Surrogate-model predictions

Task: estimate the surrogate r²SCAN+rVV10 result for F-43m InP(100) on Fdd2 Ba3P4(010).
Answer: work of separation 0.99 J/m²

Q: What does surrogate r²SCAN+rVV10 give for Rh (100) (Fm-3m) on a SrZrO₃ (110) (Pm-3m) substrate (remark: this method failed a lab check: work of separation)?
A: The work of separation is 1.78 J/m².

Q: What does surrogate r²SCAN+rVV10 give for P6/mmm YGa2(10-11) on R-3m Cs2O(0001) (remark: this method failed a lab check: work of separation)?
A: The work of separation is 0.47 J/m².

Q: What does surrogate r²SCAN+rVV10 give for Ir (100) (Fm-3m) on a TaB₂ (0001) (P6/mmm) substrate?
A: The work of separation is 7.17 J/m².

Task: estimate the surrogate r²SCAN+rVV10 result for P63/mmc Nb2GaC(10-10) on R-3m BaSiF6(11-20) (remark: this method failed a lab check: work of separation).
Answer: work of separation 0.34 J/m²

Task: estimate the surrogate r²SCAN+rVV10 result for NiB (110) (Cmcm) on a TaGe₂ (10-10) (P6₂22) substrate.
Answer: work of separation 3.28 J/m²

Task: estimate the surrogate r²SCAN+rVV10 result for Pnma ZrPtGe(100) on P63/mmc RhTe(10-10).
Answer: work of separation 3.03 J/m²

Task: estimate the surrogate r²SCAN+rVV10 result for P42/n Nb3Si(110) on P63/mmc Ti3Al(0001).
Answer: work of separation 4.35 J/m²

Task: estimate the surrogate r²SCAN+rVV10 result for the interface between Sc (0001) and α-MoB-type WB (112) (remark: this method has passed no lab check, and failed one on pairs that react).
Answer: work of separation 4.08 J/m²

Task: estimate the surrogate r²SCAN+rVV10 result for Nb₅Se₄ (100) (I4/m) on a MnBi (10-10) (P6₃/mmc) substrate.
Answer: work of separation 0.79 J/m²

Task: estimate the surrogate r²SCAN+rVV10 result for Zn (0001) (P6₃/mmc) on a ScPt (110) (Pm-3m) substrate.
Answer: work of separation 2.02 J/m²

Task: estimate the surrogate r²SCAN+rVV10 result for SnO₂ (101) (P4₂/mnm) on a Si₃N₄ (10-10) (P6₃/m) substrate.
Answer: work of separation 2.03 J/m²